Predictions of a model fitted to DFT for real and hypothetical materials (not simulated directly).

With ML-r²SCAN, we obtain for V3Cu (Pmc21) a formation energy of 0.0 eV/atom.